Estimated by a model fitted to DFT

| compound | method | remark | W_sep [J/m²] |
|---|---|---|---|
| Pnma Cr3C2(001) on R-3c LaAlO3(01-12) | estimated r²SCAN+rVV10 | this method failed a lab check: work of separation | 1.89 |